# Predictions of a model fitted to DFT for materials that may not exist (not simulated directly)

a-La₃₀Nb₂₂Se₄₅Te₃ / ML-r²SCAN+rVV10 (remark: a learned potential made the glass) / Young's modulus: 52 GPa
a-Si₀.₈Mg₀.₁₁Hf₀.₀₉O₁.₈₉ / ML-r²SCAN+rVV10 (remark: a learned potential made the glass) / Young's modulus: 73 GPa
a-Y₂O₃-HfO₂-Al₂O₃ (36.9 mol% Y₂O₃ and 16.9 mol% Al₂O₃, balance HfO₂) / ML-r²SCAN+rVV10 (remark: a learned potential made the glass) / Young's modulus: 129 GPa
a-Si₀.₃₉H₀.₂₆B₀.₂₂C₀.₁₃ (ρ = 1.835 g/cm³) / ML-r²SCAN+rVV10 (remark: a learned potential made the glass) / Young's modulus: 76 GPa
a-Hf₀.₇₄Sc₀.₂₃Al₀.₀₃OxNy (N/(N+O) = 0.5) / ML-r²SCAN+rVV10 (remark: a learned potential made the glass) / Young's modulus: 160 GPa
a-In₀.₄Sn₀.₃₈Zn₀.₂₂O₁.₅₈ / ML-r²SCAN+rVV10 (remark: a learned potential made the glass) / Young's modulus: 114 GPa
amorphous Hf80Si15Te5 oxide / ML-r²SCAN+rVV10 (remark: a learned potential made the glass) / Young's modulus: 127 GPa
a-Zr₀.₄Hf₀.₃₂B₀.₂₈OxNy (N/(N+O) = 0.36) / ML-r²SCAN+rVV10 (remark: a learned potential made the glass) / Young's modulus: 136 GPa